Ca12Ga9NiPd2 (P422); ML-DFT (r2SCAN); modulus of rigidity 25.7 GPa
CaAg2S (Cmcm), (010) surface; ML-r2SCAN+rVV10; work function Φ 3.53 eV